# ML estimates (not simulated directly)

When DyTaO4 in I4122 is calculated with ML-r²SCAN+U, the me* is 1.3 m₀.

When SnAl₄Se₇ in Pmn2₁, orthorhombic is calculated with ML-r²SCAN+rVV10, the me* is 0.8 m₀.

When La₃N₂Cl₃ in Cmcm, orthorhombic is calculated with ML-r²SCAN+rVV10, the me* is 1.1 m₀.

When MgK₃F₇ in Cm, monoclinic is calculated with ML-r²SCAN, the me* is 13 m₀.